{"formula": "crystalline CuPt on a ZrO₂ substrate", "xc": "ML-r²SCAN", "remark": "a learned potential made the glass; this method failed a lab check", "effective work function [eV]": 4.92}
{"formula": "crystalline Ru₃Ti on a HfO₂ substrate", "xc": "ML-r²SCAN", "remark": "a learned potential made the glass; this method failed a lab check", "effective work function [eV]": 4.26}
{"formula": "crystalline PtTa on an Al₂O₃ substrate", "xc": "ML-r²SCAN", "remark": "a learned potential made the glass; this method failed a lab check", "effective work function [eV]": 4.49}
{"formula": "crystalline NbZr on a ZrO₂ substrate", "xc": "ML-r²SCAN", "remark": "a learned potential made the glass; this method failed a lab check", "effective work function [eV]": 3.65}
{"formula": "RuCa on a HfO₂ substrate, with 2 interfacial O atoms per nm²", "xc": "ML-r²SCAN", "remark": "a learned potential made the glass; this method failed a lab check", "effective work function [eV]": 3.38}
{"formula": "crystalline NbYN₂ on a ZrO₂ substrate", "xc": "ML-r²SCAN", "remark": "a learned potential made the glass; this method failed a lab check", "effective work function [eV]": 3.48}
{"formula": "Ir₃Ga on an Al₂O₃ substrate", "xc": "ML-r²SCAN", "remark": "a learned potential made the glass; this method failed a lab check", "effective work function [eV]": 4.64}
{"formula": "crystalline V3Al on amorphous Al2O3", "xc": "ML-r²SCAN", "remark": "a learned potential made the glass; this method failed a lab check", "effective work function [eV]": 3.86}
{"formula": "Pt₃Mg on a HfSiO₄ substrate, with 7 interfacial O atoms per nm²", "xc": "ML-r²SCAN", "remark": "a learned potential made the glass; this method failed a lab check", "effective work function [eV]": 5.62}
{"formula": "NiZn on a SiO₂ substrate", "xc": "ML-r²SCAN", "remark": "a learned potential made the glass; this method failed a lab check", "effective work function [eV]": 3.93}
{"formula": "TaTi on a SiO₂ substrate", "xc": "ML-r²SCAN", "remark": "a learned potential made the glass; this method failed a lab check", "effective work function [eV]": 3.88}
{"formula": "Be₃Mo on a ZrO₂ substrate", "xc": "ML-r²SCAN", "remark": "a learned potential made the glass; this method failed a lab check", "effective work function [eV]": 3.83}